Estimated by a model fitted to DFT

| compound | space group | system | functional | result |
|---|---|---|---|---|
| 4H-silicon carbide | - | diffusion of carbon-site vanadium via carbon vacancies, 2- charge state | ML-estimated DFT-r2SCAN | migration barrier 3.86 eV |
| monoclinic HfO2 | P21/c | Al on Hf's site next to interstitial O | ML-estimated DFT-HSE06 | pairing energy ((Al_Hf–O_i)′′′ formed from Al_Hf′ + O_i′′, energy released on pairing) 0.03 eV |